Estimated by a model fitted to DFT

Fm-3m Pt(111) on Pm-3m HfRu(100)
functional: ML-predicted r2SCAN+rVV10
ideal work of separation: 6.25 J m⁻²

film of TbAs(100) on SiSe2(010)
functional: ML-predicted r2SCAN+rVV10
remark: this method failed a lab check: work of separation
ideal work of separation: 0.44 J m⁻²

RuAl(110) on top of YF3(010)
functional: ML-predicted r2SCAN+rVV10
remark: this method failed a lab check: a work of adhesion's change between two substrates
ideal work of separation: 0.42 J m⁻²

film of Ti4O5(100) on Bi(01-15)
functional: ML-predicted r2SCAN+rVV10
ideal work of separation: 1.09 J m⁻²